Surrogate-model predictions

Compound, Method, Remark, Work of separation [J/m²]
F-43m beryllium sulfide (111)B covered by P4/mmm MnPd(110), estimated r2SCAN+rVV10, this method failed a lab check: work of separation, 1.2
P4/nmm calcium hydride bromide (001) covered by I4/mmm barium peroxide (001), estimated r2SCAN+rVV10, -, 0.4
calcium(001) coating on Ga-ended Ti2GaC(0001) (211 MAX structure), estimated r2SCAN+rVV10, "this method has passed no lab check, and failed one on pairs that react", 1.9
P-3m1 CaMg2As2(10-11) covered by Pm-3m YbPd(111), estimated r2SCAN+rVV10, this method failed a lab check: work of separation, 1.5
F-43m aluminum phosphide (100) covered by Pm-3n V3Sn(100), estimated r2SCAN+rVV10, this method failed a lab check: work of separation, 3.1
F-43m AlP(111)A on Immm Sr2PdO3(101), estimated r2SCAN+rVV10, -, 1.7
P-3m1 silicon ditelluride (0001) covered by P-3m1 hafnium ditelluride (0001), estimated r2SCAN+rVV10, -, 0.4
Pnma strontium hafnate (010) covered by I41/amd thorium tetrachloride (001), estimated r2SCAN+rVV10, -, 0.9
ruthenium(0001) coating on YLF(112) (scheelite structure), estimated r2SCAN+rVV10, this method failed a lab check: a work of adhesion's change between two substrates, 0.6
potassium(110) coating on YLF(112) (scheelite structure), estimated r2SCAN+rVV10, this method failed a lab check: a work of adhesion's change between two substrates, 0.4
I4/mcm ditungsten boride (001) covered by Pm-3m ZrRh3(100), estimated r2SCAN+rVV10, -, 6.5
Pm-3n trivanadium silicide (110) covered by Im-3m radium(110), estimated r2SCAN+rVV10, -, 1.7
Pm-3m YAg(111) covered by P6222 tantalum digermanide (0001), estimated r2SCAN+rVV10, -, 2.5
Cmcm CaAg(010) covered by Fm-3m nickel disilicide (111), estimated r2SCAN+rVV10, -, 1.8
Pm-3m thallium chloride (100) covered by I41md niobium phosphide (001), estimated r2SCAN+rVV10, this method failed a lab check: work of separation, 1.2
P3121 beryllium fluoride (10-10) covered by Fm-3m lanthanum dihydride (111), estimated r2SCAN+rVV10, this method failed a lab check: work of separation, 0.9
I4/mmm TaNi2(001) on P-1 HfZrO4(110) [baddeleyite (110)], estimated r2SCAN+rVV10, this method failed a lab check: work of separation, 1.6
Pm-3m HfIr3(100) covered by Pm-3m PrMg(111), estimated r2SCAN+rVV10, -, 4.2
P-3m1 ThCu2P2(0001) covered by F-43m aluminum phosphide (111)A, estimated r2SCAN+rVV10, -, 1.4
P-3m1 Sc2C(01-11) on R-3m KErTe2(10-14), estimated r2SCAN+rVV10, this method failed a lab check: work of separation, 1.1
Pbcn calcium metaniobate (010) covered by Pm-3m Ba3SnO(110), estimated r2SCAN+rVV10, this method failed a lab check: work of separation, 1
I-42d zinc cyanamide (100) covered by P42/mnm ruthenium dioxide (101), estimated r2SCAN+rVV10, this method failed a lab check: work of separation, 0.9
titanium nitride (001) coating on MoN-ended molybdenum mononitride (11−20) (δ-MoN structure), estimated r2SCAN+rVV10, "this method has passed no lab check, and failed one on pairs that react", 3.3
I4/mmm ZrH2(101) on Fm-3m RbBr(100), estimated r2SCAN+rVV10, this method failed a lab check: work of separation, 0.3